Estimates for ideal, clean interfaces

| Formula | Theory | Remark | Work of separation [J/m²] |
|---|---|---|---|
| P6/mmm YGa2(11-20) on Fm-3m PbS(111) | ML-estimated r²SCAN+rVV10 | this method failed a lab check: work of separation | 1.12 |